Short answer: ML-estimated static dielectric constant ε(0) of Na4SiNi6S6O28 is 7.0. The ML-estimated static dielectric constant of Sr5Ta1.8Nb2.2O15 (strontium tantalum niobium oxide) is 40.2 (room temperature).